Estimated by a model fitted to DFT

With ML-estimated HSE06, we obtain for an interstitial K atom and the Mg_Si substitutional defect side by side in 4H-SiC a pair binding energy for a Fermi level at mid-gap of 1.4 eV. With surrogate HSE06, we obtain for the Be_Si-Na_i pair in silicon a pair binding energy (Be_Si(-2) + Na_i(+1) → Be_Si–Na_i(-1)) of 0.95 eV.